Within ML-r2SCAN+rVV10, bilayer LiTeO2 (remark: this method failed a lab check) is found to have a separation energy per unit area of 0.382 J/m².
Within ML-r2SCAN+rVV10, the Ti5P2Se4 bilayer (remark: this method failed a lab check) is found to have a separation energy per unit area of 0.389 J/m².